Approximate values from a learned model for known or invented materials (not simulated directly):

Calculations on BeCu3O5Zn (space group Cm, #8) with ML-r2SCAN+U shifted to the HSE06 gap yield a long-wavelength refractive index of 2.1.
With ML-r2SCAN+rVV10 shifted to the HSE06 gap, we obtain for Rb3LaAc2S6 (space group C2/m) a long-wavelength refractive index of 2.1.
Calculations on F2H11NO2Si20 (space group P-1, #2) with ML-r2SCAN+rVV10 shifted to the HSE06 gap yield a long-wavelength refractive index of 2.5.
Calculations on CO3Rb (space group P21/c, #14) with ML-r2SCAN shifted to the HSE06 gap yield a long-wavelength refractive index of 1.54.
With ML-r2SCAN shifted to the HSE06 gap, we obtain for Gd3YB2F18 (space group I-4) a long-wavelength refractive index of 1.44.
With ML-r2SCAN shifted to the HSE06 gap, we obtain for Al2Ba3Cu3O12Y3 (space group C2/m, #12) a long-wavelength refractive index of 2.0.
With ML-r2SCAN+U shifted to the HSE06 gap, we obtain for CaF6MgZn (space group I4/m, #87) a long-wavelength refractive index of 1.43.
Calculations on As2Ge2Hf3Pt4 (space group I-42m, #121) with ML-r2SCAN shifted to the HSE06 gap yield a long-wavelength refractive index of 4.0.